Surrogate-model predictions

Q: What does surrogate r²SCAN+rVV10 give for Cr(110) deposited on HfGeO₄(112) (remark: this method failed a lab check: a work of adhesion's change between two substrates)?
A: The work of interfacial separation per unit area is 2.78 J/m2.

Task: estimate the surrogate r²SCAN+rVV10 result for tetragonal Mo₃B₂(110)/cubic TmAu(110).
Answer: interface separation energy 3.58 J/m2

Task: estimate the surrogate r²SCAN+rVV10 result for hexagonal CrSb(0001)/hexagonal Zr₅Ge₃(0001).
Answer: interface separation energy 3.1 J/m2

Q: What does surrogate r²SCAN+rVV10 give for cubic BeS(110)/rock-salt KI(100)?
A: The interface separation energy is 0.29 J/m2.

Task: estimate the surrogate r²SCAN+rVV10 result for tetragonal PbTiO₃(100)/cubic AlAs(100).
Answer: interface separation energy 1.86 J/m2

Task: estimate the surrogate r²SCAN+rVV10 result for trigonal Rb₂PtC₂(10-10)/cubic AgCl(110).
Answer: interface separation energy 0.44 J/m2

Q: What does surrogate r²SCAN+rVV10 give for Au(001) deposited on GaN(11−20) (remark: this method failed its lab check)?
A: The work of interfacial separation per unit area is 1.46 J/m2.

Task: estimate the surrogate r²SCAN+rVV10 result for cubic Ti₂C(100)/trigonal MgCl₂(0001) (remark: this method failed a lab check: work of separation).
Answer: interface separation energy 0.4 J/m2